Values estimated by a neural network for materials that may not exist:

Task: estimate the ML-r²SCAN result for BiRh2Si2 (space group I4/mmm, tetragonal) (remark: without LO-TO splitting).
Answer: highest zone-center phonon 389 cm⁻¹

Q: What does ML-r²SCAN give for Sr4PdW2O11 (space group Immm, orthorhombic) (remark: without LO-TO splitting)?
A: The highest zone-center phonon is 874 cm⁻¹.

Task: estimate the ML-r2SCANh result for ordered Mg0.25Zn0.75O (space group R3m, rhombohedral) (remark: without LO-TO splitting).
Answer: highest zone-center phonon 593 cm⁻¹

Q: What does ML-r2SCAN+rVV10 give for AgCr2As2S4 (space group R-3m, rhombohedral) (remark: without LO-TO splitting)?
A: The highest zone-center phonon is 365 cm⁻¹.

Q: What does ML-r2SCAN+rVV10 give for LaAgMgTe3 (space group P21/m, monoclinic) (remark: without LO-TO splitting)?
A: The highest zone-center phonon is 213 cm⁻¹.

Task: estimate the ML-r2SCAN+rVV10 result for MgZn2Se3 (space group Cc, monoclinic) (remark: without LO-TO splitting).
Answer: highest zone-center phonon 297 cm⁻¹

Task: estimate the ML-HSE result for ZrRe2O6 (space group C2/c) (remark: without LO-TO splitting).
Answer: highest zone-center phonon 833 cm⁻¹

Q: What does ML-r²SCAN give for CaTmMgClO3 (space group Cc, monoclinic) (remark: without LO-TO splitting)?
A: The highest zone-center phonon is 617 cm⁻¹.

Q: What does ML-r²SCAN give for Ag2GeSeS2 (space group Imm2, orthorhombic) (remark: without LO-TO splitting)?
A: The highest zone-center phonon is 393 cm⁻¹.

Q: What does ML-r²SCAN give for MgGaB14 (space group Imma, orthorhombic) (remark: without LO-TO splitting)?
A: The highest zone-center phonon is 1048 cm⁻¹.

Task: estimate the ML-r2SCAN+U result for RhMgLi2F8 (space group Amm2, orthorhombic) (remark: without LO-TO splitting).
Answer: highest zone-center phonon 648 cm⁻¹

Q: What does ML-r²SCAN give for NiGePS (space group R3m) (remark: without LO-TO splitting)?
A: The highest zone-center phonon is 412 cm⁻¹.